Formula & Functional & Remark & Predicted Tauc gap [eV] \\
\hline
amorphous B64Sb36 oxynitride with 16% N & ML-r2SCAN with HSE06's shift & a learned potential made the glass; this method failed a lab check & 3.89 \\
amorphous Hf51B35Ti14 oxide & ML-r2SCAN with HSE06's shift & a learned potential made the glass; this method failed a lab check & 4.34 \\
amorphous Bi61In24Ta15 & ML-r2SCAN with HSE06's shift & a learned potential made the glass; this method failed a lab check & 1.14 \\
amorphous La53Ti47 oxide & ML-r2SCAN with HSE06's shift & a learned potential made the glass; this method failed a lab check & 4.57 \\
amorphous (HfO2)0.503(Ta2O5)0.172(ZrO2)0.27(Nb2O5)0.055 & ML-r2SCAN with HSE06's shift & a learned potential made the glass; this method failed a lab check & 4.61 \\
amorphous Nb46Co29W14Si11 oxide & ML-r2SCAN with HSE06's shift & a learned potential made the glass; this method failed a lab check & 4.12 \\
amorphous Ga43Zr29Te28 & ML-r2SCAN with HSE06's shift & a learned potential made the glass; this method failed a lab check & 1.68 \\
amorphous Ge30Te35Se35 & ML-r2SCAN with HSE06's shift & a learned potential made the glass; this method failed a lab check & 0.88 \\
amorphous (Nb2O5)0.429(PbO)0.571 & ML-r2SCAN with HSE06's shift & a learned potential made the glass; this method failed a lab check & 3.86 \\
amorphous (MgO)0.549(SiO2)0.309(Al2O3)0.143 & ML-r2SCAN with HSE06's shift & a learned potential made the glass; this method failed a lab check & 5.42 \\
amorphous (ZrO2)0.663(Al2O3)0.227(TiO2)0.11 & ML-r2SCAN with HSE06's shift & a learned potential made the glass; this method failed a lab check & 4.52 \\
amorphous (ZrO2)0.802(La2O3)0.198 & ML-r2SCAN with HSE06's shift & a learned potential made the glass; this method failed a lab check & 5.20 \\
amorphous Ge11Sb23Te44S22 & ML-r2SCAN with HSE06's shift & a learned potential made the glass; this method failed a lab check & 0.86 \\
amorphous Sb79Al21 oxide & ML-r2SCAN with HSE06's shift & a learned potential made the glass; this method failed a lab check & 3.03 \\
amorphous Ge23Sb12Te20S45 & ML-r2SCAN with HSE06's shift & a learned potential made the glass; this method failed a lab check & 1.28 \\
amorphous Si0.77W0.23O1.357N0.582 & ML-r2SCAN with HSE06's shift & a learned potential made the glass; this method failed a lab check & 3.76 \\